At the ML-HSE06 level, the (110) facet of Y<sub>2</sub>PdO<sub>4</sub> (P4/ncc) (from the bulk band edges) shows an IP of 4.66 eV.
At the ML-r2SCAN level, the (010) facet of Ag<sub>2</sub>MnGeS<sub>4</sub> (Pmn2<sub>1</sub>) (from the bulk band edges) shows an IP of 5.64 eV.
According to ML-HSE06, the (0001) facet of MgH<sub>2</sub> (magnesium dihydride) (P-3m1) (from the bulk band edges) has an IP of 7.45 eV.
According to ML-r²SCAN+rVV10, the (001) surface of Al(SeH)Se (Pm) (from the bulk band edges) has an IP of 5.87 eV.
At the ML-r2SCAN level, the (001) facet of CsHf<sub>2</sub>N<sub>3</sub> (I4/mmm) (from the bulk band edges) shows an IP of 1.72 eV.
At the ML-r2SCAN level, the (001) facet of Cs<sub>12</sub>MgSn<sub>3</sub>Hg<sub>2</sub>B<sub>2</sub>O<sub>18</sub> (P-1) (from the bulk band edges) shows an IP of 3.42 eV.
According to ML-r2SCAN, the (11-24) facet of BiSmMoO<sub>6</sub> (P-31c) (from the bulk band edges) (remark: 4f levels left out) has an IP of 5.88 eV.
According to ML-HSE06, the (100) facet of Cs<sub>3</sub>GaGe<sub>2</sub>O<sub>7</sub> (C2/c) (from the bulk band edges) has an IP of 5.57 eV.
At the ML-HSE06 level, the (001) facet of Ca<sub>2</sub>FeGaS<sub>5</sub> (Pnma) (from the bulk band edges) shows an IP of 6.64 eV.
According to ML-r²SCAN+rVV10, the (112) surface of MgZnS2 (P-4m2) (from the bulk band edges) has an IP of 6.57 eV.
At the ML-r2SCAN level, the (10-1) facet of BaSrSb<sub>2</sub>O<sub>7</sub> (C2) (from the bulk band edges) shows an IP of 6.54 eV.
According to ML-HSE06, the (010) facet of Ra<sub>3</sub>ThS<sub>7</sub> (Imm2) (from the bulk band edges) has an IP of 5.31 eV.